These calculated values have been blurred a little, so none is exact.

Using approximate hybrid DFT (HSE06), we find that the three-dimensional migration energy for Co diffusing interstitially in zinc-blende boron nitride (net charge 0, unpaired electrons: 1) is about 0.68 eV.
With exchange and correlation described by approximate DFT (r2SCAN), the E_seg (relative to bulk AlN) for Mn in place of Al or Ga at the interface of AlN on GaN(0001) (2.85×10¹⁴ per cm²) (remark: a nearly equal site gives another shift) is about 0.0 eV.
Based on approximate DFT (r2SCAN), the energy for Ge-site substitution in the Si0.25Ge0.75 interior with respect to the main interfacial site for the Ge/Si0.25Ge0.75(001) heterojunction with an interfacial Ge or Si atom replaced by Bi (1.59×10¹⁴ per cm²) (remark: the alloy is an ordered stand-in) is estimated at 0.00 eV.
For C_Ge or C_Si at the Ge/Si(001) interface (1.69×10¹⁴ per cm²), we find the approximate hybrid DFT (HSE06) solute energy difference (germanium interior minus silicon interior) to be 0.44 eV.
We report the approximate r²SCAN+rVV10 with HSE06 band edges valence band offset Ev(PbI2) − Ev(WSTe) for 1L-WSTe/1L-lead iodide (remark: this method failed a lab check: barrier for holes) as -2.0 eV.
At the approximate DFT (r2SCAN) level, the interfacial segregation energy (Si bulk reference) for In substituting for Ge or Si at the Si0.5Ge0.5/Si(001) heterointerface (1.69×10¹⁴ per cm²) (remark: the alloy is an ordered stand-in) is -0.23 eV.
If approximate r²SCAN with HSE06 band edges is used for the interface between VPt2 and germanium (111) (remark: this method failed its lab check), the resulting p-type barrier height is 0.04 eV.
What does approximate r²SCAN with HSE06 band edges give for the n-type barrier height of the interface between Sc3RuC4 and beryllium telluride (001) (remark: this method failed its lab check)? 0.56 eV.
The predicted conduction band offset Ec(SrHBr) − Ec(C) for the P4/nmm strontium hydride bromide (001)/Fd-3m carbon (111) interface, using approximate r²SCAN+rVV10 with HSE06 band edges, is about -0.5 eV.
Based on approximate hybrid DFT (HSE06), the highest transition-state energy among solute hops for Sr migration by the vacancy mechanism in HfO2 (Pca21, polar orthorhombic, on Hf's site, paired with a vacancy of Hf, charge -6) is estimated at 2.9 eV.
For the Ge/amorphous Ni0.50Ge0.50 interface (sample 2) with In in place of Ge at site 4 of layer 2 (neighboring atoms: 1 Ni and 4 Ge), the E_seg relative to the bulk at the approximate r²SCAN (VASP, relaxed, spin orbit: False) level of theory is about -0.55 eV.
Note that the approximate DFT (r2SCAN) energy of the lowest-lying structure found with net charge -1 and pair distance 4.33 Å, referenced to the closest pair for the Si–N complex (Si_Ge–N_O) in tetragonal germanium dioxide is about -0.34 eV.
